Estimates for ideal, clean interfaces

I4/mcm W2B (211) grown on Pm-3m CsAu (110)
functional: ML-estimated r2SCAN+rVV10
remark: this method failed a lab check: work of separation
work of separation: 1.46 J/m²

F-43m TiCoSb (110) grown on Fm-3m MgO (100)
functional: ML-estimated r2SCAN+rVV10
work of separation: 0.86 J/m²

P42/mnm CrO2 (100) grown on P63/mmc SrAgP (10-12)
functional: ML-estimated r2SCAN+rVV10
remark: this method failed a lab check: work of separation
work of separation: 1.82 J/m²

P63/mmc Nb2AlC (0001) grown on P63/mmc Tb (10-11)
functional: ML-estimated r2SCAN+rVV10
work of separation: 3 J/m²